Estimates, from a fitted model

For each compound: ML-estimated static dielectric constant ε_s; ML-estimated total thermal conductivity [W/(m K)]; ML-estimated volume per atom [Å³ per atom]; ML-estimated energy of formation [eV/at.]; ML-estimated Young's modulus [GPa]
Sc₂Ba₃Ge₃O₁₂: 12.6 2.6 14.63 -3.0 137
Ca2CoGe2O7: 12.4 2.4 13.48 -2.4 69
Sr₃CaNb₂O₉: 32.8 2.1 13.88 -3.2 177
Sr₅Ta₂.₄Nb₁.₆O₁₅: 34.0 1.5 13.42 -3.3 173
Ca₂Ga₄Ge₅O₁₈: 9.3 2.6 13.44 -2.3 84
Sr₂ZnSi₂S₇: 8.8 1.2 23.2 -1.5 60
Eu₂MnCoO₆: 18.7 3.0 11.21 -2.6 175
Ni₀.₆₃Zn₀.₃₇O: 13.8 9 9.45 -1.4 203
NdTiNbO₆: 34.7 2.1 12.72 -3.3 171
NiNb₂F₁₂: 5.9 1.6 13.60 -3.0 46.2
CuF4Li2: 5.9 2.6 10.25 -2.6 78
Cd₀.₈₉Zn₀.₁₁As₂: 16.8 1.7 25.1 -0.10 57
NdSr₄B₃O₁₀: 11.0 1.4 13.95 -3.2 97
Ca₂SmNbO₆: 28.5 2.0 13.37 -3.4 184
Ba₂Ti₂ZnFe₆O₁₆: 22.1 2.8 12.41 -2.3 149
Nd₂MnCuO₆: 20.7 2.6 11.51 -2.7 166
Li₀.₇Zr₀.₃Sc₀.₉O₂: 17.5 9 10.64 -3.4 217
Cu₀.₂₅Fe₀.₇₅O: 16.7 5.8 10.72 -1.4 135
Rb₄LiPr₃Mo₆O₂₅: 9.7 1.4 16.78 -2.5 52
Ba0.2Sr0.8Br2: 8.1 0.67 33.4 -2.5 29.6
GePbCO5: 23.6 1.5 12.71 -1.6 82
PrNdO₃: 25.7 2.0 15.58 -3.7 153
CaMn0.644Al0.16Co0.276Si1.92O6: 8.5 2.9 11.54 -3.0 145
Pbcn HoSiNbO₆: 16.9 2.5 11.70 -3.3 195
Ca₄VBiO₈: 16.2 1.5 14.35 -2.8 103
KEr₂CdSb₃: 18.9 1.2 30.6 -0.8 52
CsNaGe₂O₅: 7.1 1.7 16.60 -2.0 60
Ba₁.₉Sr₀.₁TbNbCe₀.₀₁₈O₆.₀₃₆: 41.1 2.3 15.20 -3.4 192
NiLa2GeO6: 20.1 3.4 11.95 -2.8 190
TcGaO4: 20.4 5.6 10.55 -1.8 230
CoTeWO₆: 14.3 2.0 12.95 -1.6 90
GdZrTaO₆: 28.6 3.0 12.70 -3.6 203